Estimates for ideal, clean interfaces

Formula  Method  Remark  W_sep [J m⁻²]
FeB-structured ZrSi(210) with a Pt(001) overlayer  ML-r²SCAN+rVV10  this method has passed no lab check, and failed one on pairs that react  4.53
MgI₂(0001)/LaGaO₃(110) interface  ML-r²SCAN+rVV10  -  0.27
BiTi₈O₇(010)/Co₂MnGe(110) interface  ML-r²SCAN+rVV10  -  2.5
Ru(0001)/YCuS₂(100) interface  ML-r²SCAN+rVV10  this method failed a lab check: work of separation  2.13
Fddd TiSi2(111) on P21/m ZrSe3(101)  ML-r²SCAN+rVV10  this method failed a lab check: work of separation  0.86
Ta(110)/LuRh₂(111) interface  ML-r²SCAN+rVV10  -  5.24
Pm-3m TmMg(100) on P6/mmm Li3N(10-10)  ML-r²SCAN+rVV10  this method failed a lab check: work of separation  1.76
Tc(0001)/In(001) interface  ML-r²SCAN+rVV10  -  2.69
I4/mmm MoSi2(110) on Pmn21 Ag3PS4(010)  ML-r²SCAN+rVV10  this method failed a lab check: work of separation  1.28
ErMg(100)/PtAl(100) interface  ML-r²SCAN+rVV10  -  3.1
YGe(111)/ZrRu(100) interface  ML-r²SCAN+rVV10  -  3.46
Pm-3m HfRu(110) on Pnma CaSnO3(001)  ML-r²SCAN+rVV10  this method failed a lab check: work of separation  3.52
YVO₄(100)/PrCuS₂(001) interface  ML-r²SCAN+rVV10  -  0.79
LaCu₂(0001)/PtSe₂(0001) interface  ML-r²SCAN+rVV10  -  1.63
I4/mmm Y2BiO2(001) on P4/nmm LiOH(001)  ML-r²SCAN+rVV10  this method failed a lab check: work of separation  0.91
Ba₃GeO(010)/RbLaO₂(10-14) interface  ML-r²SCAN+rVV10  -  0.65
Pt₅Se₄(001)/SrTiO₃(100) interface  ML-r²SCAN+rVV10  this method failed a lab check: work of separation  0.78
Pm-3m ScPt3(100) on Pm-3m TiRu(110)  ML-r²SCAN+rVV10  -  4.74
SiTe₂(01-11)/KLaO₂(10-14) interface  ML-r²SCAN+rVV10  this method failed a lab check: work of separation  0.42
Ir₃Ge₇(100)/CaSe(100) interface  ML-r²SCAN+rVV10  this method failed a lab check: work of separation  0.99
Ta₂Si(101)/GaF₃(01-12) interface  ML-r²SCAN+rVV10  this method failed a lab check: work of separation  1.33
Pm-3m CoAl(110) on R3m Ga3PO7(11-20)  ML-r²SCAN+rVV10  this method failed a lab check: work of separation  2.47
WC(11-20)/NaNO₃(10-11) interface  ML-r²SCAN+rVV10  this method failed a lab check: work of separation  0.86
CaTe(100)/BiGaO₃(100) interface  ML-r²SCAN+rVV10  -  0.82
TlI(010)/CaSb₂O₆(10-11) interface  ML-r²SCAN+rVV10  -  0.42
Pm-3m MgPd(110) on P4/nmm LaOCl(001)  ML-r²SCAN+rVV10  this method failed a lab check: work of separation  0.39
Pm(0001)/FeSi(100) interface  ML-r²SCAN+rVV10  this method failed a lab check: work of separation  3.51
Cu3Au(111) on LiGaO2(010) (β-NaFeO2 structure)  ML-r²SCAN+rVV10  this method failed a lab check: a work of adhesion's change between two substrates  1.07
Ru₄Si₃(001)/LaCuO₃(11-20) interface  ML-r²SCAN+rVV10  -  3.6
hexagonal Co(0001)/CuTe(001) interface  ML-r²SCAN+rVV10  -  1.12
TiN(100)/Cu₃TaS₄(100) interface  ML-r²SCAN+rVV10  this method failed a lab check: work of separation  0.99
TiH₂(101)/Ta₂Ni(211) interface  ML-r²SCAN+rVV10  -  3.52